Machine-learning estimates, not calculations

{"compound": "diamond cubic Si", "system": "interstitial Co next to interstitial Co", "method": "estimated HSE06", "remark": "shallow levels aren't counted", "(+2/+1) level measured from the valence band maximum [eV]": 0.64}
{"compound": "β-Si3N4", "system": "1NN complex of the Sn_Si substitutional defect with Zn substituting for Si", "method": "estimated HSE06", "remark": "shallow levels aren't counted", "E(-2/-4) − E_VBM [eV]": 4.99}
{"compound": "4H-SiC", "space_group": "P63mc", "system": "Pd on the C sublattice with one Be atom in place of a host C atom as its nearest neighbour", "method": "estimated HSE06", "remark": "shallow levels aren't counted", "position of the +1/0 level above the VBM [eV]": 1.11}
{"compound": "monoclinic HfO2", "system": "Si at an O site paired with a Hf vacancy", "method": "surrogate HSE06", "remark": "shallow levels aren't counted", "0/-2 ionization level above the VBM [eV]": 3.39}